Estimated by a model fitted to DFT

Compound, Case, Theory, Remark, Thermodynamic charge transition level (-2/-3) from the valence band [eV]
baddeleyite (ZrO2), N_O substitutional defect and an empty Zr lattice site on neighbouring sites, ML-HSE06, shallow levels aren't counted, 2.9